Estimates from a network trained on simulations for real and hypothetical materials (not simulated directly).

Within ML-r2SCAN, Na2ZnGeS4 (I-4) (absolute temperature 300 K) is found to have an isochoric heat capacity per unit volume of 1.63 MJ/(m³ K).
Within ML-r2SCAN+U, La2TiBiO6 (P2_1/c) (absolute temperature 300 K) is found to have an isochoric heat capacity per unit volume of 2.41 MJ/(m³ K).